* Ag2Ga2Te3S in C2: ML-r2SCAN+rVV10 energy offset of the second conduction band from the first 1.2 eV